Machine-learning estimates, not calculations

wurtzite ZnO, nearest-neighbor pair of a carbon interstitial and sodium in place of one zinc atom; ML-HSE06; binding energy evaluated at the conduction band's bottom 0.38 eV
wurtzite GaN in P63mc, Nb_Ga-P_Ga pair; ML-HSE06; association energy for Nb_Ga(0) + P_Ga(+2) → Nb_Ga–P_Ga(+2) 0.35 eV